# Predictions of a model fitted to DFT for possibly hypothetical materials

Nb (110) on a BaO-ended BaTiO3 (001) substrate; ML-r²SCAN+rVV10 (remark: this method failed a lab check); separation work: 1.03 J m⁻²